Rough figures, taken from calculations and perturbed at random

Q: What does approximate r2SCAN give for migration of interstitial platinum in BN in F-43m (zinc-blende, charge 0)?
A: The rate-limiting migration barrier (in all three dimensions) is 4.27 eV.

Task: estimate the approximate r2SCAN result for interstitially diffusing Li with charge +1 in monoclinic ZrO2.
Answer: energy barrier for diffusion (excluding formation) (within the (1 0 0) plane) 1.19 eV